Machine-learning estimates, not calculations

When the fluorine–tungsten complex (F_O–W_Zr) in monoclinic zirconia [P21/c, no. 14] is calculated with ML-estimated HSE06 (remark: shallow levels aren't counted), the transition level above valence band (+2/+1) is 3.28 eV.
We ran ML-HSE06 on a missing lanthanum atom next to a vanadium interstitial defect in hexagonal lanthanum oxide [P-3m1, no. 164] and found that its binding energy (positive if they attract) (v_La(-3) + vanadium_i(+1) → v_La–vanadium_i(-2)) is 1.72 eV.
We ran surrogate HSE06 on the sodium–oxygen complex (Na_i–O_i) in ferroelectric orthorhombic hafnium oxide and found that its binding energy (positive if they attract) (Na_i(+1) + O_i(+1) → Na_i–O_i(+2)) is -0.03 eV.
We ran ML-HSE06 on an interstitial H atom complexed with Cu-site B in cuprite Cu2O and found that its binding energy (positive if they attract) (Fermi level at the valence band's top) is -0.07 eV.